Machine-learning estimates, not calculations

compound  space group  case  functional  result
wurtzite AlN  -  C interstitial beside B at an Al site  estimated HSE06  energy gain upon B_Al(0) + C_i(+2) → B_Al–C_i(+2) 2.64 eV
InGaZnO4  P2/m  Si occupying one Ga site with La substituting for Ga as its nearest neighbour, an ordered alloy  ML-HSE06  binding energy (positive if they attract) (La_Ga(+1) + Si_Ga(+1) → La_Ga–Si_Ga(+2)) 0.07 eV